crystalline AgTi on amorphous Al2O3 with 7 O/nm² between them | ML-DFT (r2SCAN) (remark: a learned potential made the glass; this method failed a lab check) | effective work function: 4.1 eV
La3Au on amorphous Al2O3 with 7 O/nm² between them | ML-DFT (r2SCAN) (remark: a learned potential made the glass) | unrelaxed work of separation: 3.0 J/m²
tetragonal AgAsIn2S2 (space group No. 119), Mg atom occupying an In lattice site, in the growth that favours it most | ML-r2SCAN+rVV10 with HSE06 band edges (remark: further charges may be stable) | formation energy with Fermi level in mid gap: 1.4 eV
Pd4Ga2InSn (space group C2/m) | ML-DFT (r2SCAN) | shear modulus: 37 GPa
PbHo2O4 (space group I-42d), (103) surface | an ML model of the study of adsorption in HSE06 (starting from r2SCAN+rVV10's structures) | adsorption energy of O by HSE06: 1.8 eV
Y2IrO6 (space group P21/c) | ML-DFT (r2SCAN) | electronic permittivity: 6.0
orthorhombic CuHPO3·2H2O (space group No. 19), (001) face | ML-DFT (r2SCAN) | surface energy: 0.3 J/m²
monoclinic Cu4K2S3 (space group No. 12), native K interstitial, in the growth that favours it most | ML-r2SCAN with HSE06 band edges (remark: further charges may be stable) | formation energy with Fermi level in mid gap: 2.9 eV
ReAg3Si4 (space group Im-3m), (111) surface | ML-DFT (r2SCAN) | work function: 4.6 eV
In0.9375Ga0.0625As/In0.625Ga0.375As heterostructure (substrate: InP(001)) | ML-HSE06+SOC (remark: this method failed a lab check) | hole barrier from the first layer into the second: 0.1 eV
monoclinic N3O8Zr (space group No. 12) | ML-DFT (r2SCAN) | hole mass: 5 m_e
D019 trititanium aluminide (0001) deposited on monoclinic ditellurium pentoxide (001) | ML-r2SCAN+rVV10 (remark: this method failed a lab check) | work of separation: 5.0 J/m²
monolayer MoSi2N4 on Cu(110) | ML-r2SCAN+rVV10 | unrelaxed work of separation: 0.5 J/m²
monoclinic BaO5ZnZr (space group No. 15) | ML-DFT (r2SCAN) | hole mass: 2.4 m_e
triclinic ordered In0.5Ga1.5O3 (space group No. 2), Zr atom occupying a Ga lattice site, in the growth that favours it most | ML-r2SCAN with HSE06 band edges (remark: further charges may be stable) | formation energy with Fermi level in mid gap: -0.8 eV
ML α-In2Se3 (tetrahedral indium down) contacted by dicalcium nitride | ML-r2SCAN+rVV10 | unrelaxed work of separation: 3.1 J/m²
rhombohedral zinc hexafluorostannate (01-12) with a tetragonal tungsten disilicide (001) overlayer | ML-r2SCAN+rVV10 with HSE06 band edges (remark: this method failed a lab check) | electron barrier: 0.5 eV
rhombohedral Ge2Pd3Sc2 (space group No. 160), migration of the Pd interstitial, path: the easiest | ML-r2SCAN on a learned potential's paths | migration barrier: 0.5 eV
orthorhombic ordered Hg0.75Cd0.25S (space group No. 31), interstitial H | ML-hybrid DFT (HSE06) (remark: further charges may be stable) | transition level above valence band (+1/0): 0.9 eV
CaEuY8Au2 (space group P4/mmm) | ML-DFT (r2SCAN) | shear modulus: 23 GPa
monoclinic O6Ti2W (space group No. 11) | ML-r2SCAN+U | predicted band gap: 0.7 eV
orthorhombic AsNbO4 (space group No. 52), vacancy-mediated As self-diffusion, ion charge: 3, path: the easiest | ML-HSE06 on a learned potential's paths | migration barrier: 1.6 eV
Y0.5Bi0.5LuO3/silver niobate heterostructure (substrate: CaZrO3(001)) | an ML model of a dielectric-dependent hybrid+SOC (remark: this method failed a lab check) | hole barrier from the first layer into the second: 0.3 eV
a-Al0.67B0.33O0.77N0.49 | ML-r2SCAN+rVV10 (remark: a learned potential made the glass) | formation energy: -2.2 eV/atom